# Output of a DFT surrogate for materials that may not exist (not simulated directly)

According to ML-HSE, Hg3CuS4 (Pmn21) has a predicted bandgap energy of 0.0 eV. At the ML-r²SCAN+rVV10 with HSE06 band edges level, the LaMg (100) [Pm-3m]/Mg3P2O8 (011) [P21/c] contact (remark: this method failed a lab check) shows a Schottky barrier height for electrons of 1.4 eV. At the ML-LDA level, the (101) surface of TaWMo6 (P4/mmm) shows an electron work function of 4.2 eV. According to ML-r²SCAN+U, Al2MoBO6 (#143) has a me* of 6 m_0.